A fitted model's guesses for real and hypothetical materials (not first-principles results):

Formula	Method	Remark	n-SBH [eV]
Fm-3m TbTe(100) on Pnnm CaCl2(100)	ML-r2SCAN+rVV10 with HSE06 band edges	this method failed a lab check; 4f levels left out	1.7